Approximate values from a learned model (not simulated directly)

When the CaMnBeP$_2$(0001) surface in P3m1, no. 156 is calculated with ML-r²SCAN+D4, the surface formation energy is 0.85 J m-2. When the (001) surface of Rb6SeS2 in Immm is calculated with ML-DFT-r2SCAN, the surface formation energy is 0.22 J m-2. We ran ML-r²SCAN+rVV10 on the CoRu$_2$(01$\bar{1}$5) surface in R$\bar{3}$m, no. 166 and found that its surface formation energy is 2.88 J m-2. We ran ML-r²SCAN+rVV10 on the SrAg$_2$Se$_2$(11$\bar{2}$0) surface in R$\bar{3}$m, no. 166 and found that its surface formation energy is 0.61 J m-2. When the (100) surface of Fr3KGe3H24Rh4Pb in F-43m is calculated with ML-DFT-r2SCAN, the surface formation energy is 0.16 J m-2. When the (010) surface of La2HfN3 in Immm is calculated with ML-DFT-r2SCAN, the surface formation energy is 0.85 J m-2. When the Ca$_8$Cu$_6$Ni$_3$Au(201) surface in C2/m, no. 12 is calculated with ML-DFT (LDA), the surface formation energy is 0.81 J m-2. We ran ML-r²SCAN+rVV10 on the (001) surface of BiIn2O2F5 in Pnma and found that its surface formation energy is 0.77 J m-2. We ran ML-DFT-r2SCAN on the (10-1) surface of LiMgAl3TiSi2O12 in P21 and found that its surface formation energy is 1.21 J m-2. When the GaOsSbTeSeS(001) surface in P2$_1$, no. 4 is calculated with ML-r²SCAN+rVV10, the surface formation energy is 0.82 J m-2. When the Ba$_2$InSbSe$_5$(012) surface in P1, no. 1 is calculated with ML-r²SCAN+rVV10, the surface formation energy is 0.48 J m-2. When the (110) surface of Li15CaAl3SnPd19 in P2/m is calculated with ML-DFT-r2SCAN, the surface formation energy is 1.13 J m-2.